All values below are estimates from a machine-learned model of what the named method would give, not calculations or measurements. Some random noise has been added.

When substitutional tin at the interface of Si(111) with an overlayer of ErBi (remark: an idealized interface) is treated with ML-estimated DFT (r2SCAN), the segregation energy (minimum dopant energy over interface sites minus its energy within the semiconductor) is -0.12 eV.
For reference, the ML-estimated DFT (r2SCAN) solute segregation energy (energy with the dopant at its preferred interface site less that with it in the semiconductor) for an interface between Yb and Si(100) containing a substitutional beryllium atom (remark: an idealized interface) is -2.0 eV.
Estimated solute segregation energy (energy with the dopant at its preferred interface site less that with it in the semiconductor) for indium on the Si sublattice at the buried interface of TaC-covered Si(100) (remark: an idealized interface) (ML-estimated DFT (r2SCAN)): about -1.4 eV.
Density functional theory with ML-estimated DFT (r2SCAN) puts the best-site segregation energy for TiSi on Ge(110) with a single platinum interstitial at the interface (remark: an idealized interface) at -1.8 eV.
Note that the ML-estimated DFT (r2SCAN) segregation energy (best interface site versus semiconductor bulk, negative values favour pile-up) for one carbon atom in place of a host Si atom at the Ni (fcc)/SiGe(110) interface (remark: an idealized interface) is -0.9 eV.
In this work, the best-site segregation energy for niobium at an interstitial site at the interface between PtSn4 (relaxed from COD 1522862) and Si(110) (remark: an idealized interface) at the ML-estimated DFT (r2SCAN) level is -1.2 eV.
Q: What is the ML-estimated DFT (r2SCAN) segregation energy (dopant energy at the best interface site minus that inside the semiconductor) for the Mo_i defect at an interface site in the GdSi2/Si(110) stack (remark: an idealized interface)? A: -2.7 eV.
Q: What is the ML-estimated DFT (r2SCAN) best-site segregation energy for one niobium atom in an interstitial position at the interface that Si(111) forms with W (remark: an idealized interface)? A: -1.5 eV.
For reference, the ML-estimated DFT (r2SCAN) interfacial dopant segregation energy for the Sr (fcc)/Si(110) heterointerface hosting interstitial chlorine (remark: an idealized interface) is -7.1 eV.
Note that the ML-estimated DFT (r2SCAN) segregation energy (best interface site versus semiconductor bulk, negative values favour pile-up) for sulfur at an interstitial site where Ir2Si meets Si(111) (remark: an idealized interface) is about -1.8 eV.
